According to ML-r2SCAN+rVV10, a two-layer Nb3SiTe6 slab (remark: this method failed a lab check) has a work of separation W_sep of 0.360 J m-2.

According to ML-DFT (r2SCAN), the (150) surface of Pt3Ga (C2/m) has a specific surface energy of 1.62 J m-2.

According to ML-hybrid DFT (HSE06), Cs2PO2N (Cmc21) has an electronic part of the relative permittivity (εel) of 2.82.

At the ML-r2SCAN+rVV10 level, Be3CdS4 (Pmn21) (temperature: 300) shows an average lattice thermal conductivity κL at room temperature without isotope scattering (Boltzmann transport equation, r2SCAN) of 14.0 W m-1 K-1.

According to ML-DFT (r2SCAN), Na4ZnTeO6 (P41212) has an electron effective mass m* of 0.41 m_0.

At the ML-DFT (PBEsol) level, the (11-1) surface of NiCu6Sn (P21/m) shows a specific surface energy of 1.49 J m-2.

According to ML-r2SCAN and r2SCAN+rVV10, CaGa2S4 (P4/nbm) has a static dielectric constant κ of 10.6.

At the ML-DFT (r2SCAN) level, Y16SiIrRh6 (P4/mmm) shows an ωp of 1.87 eV.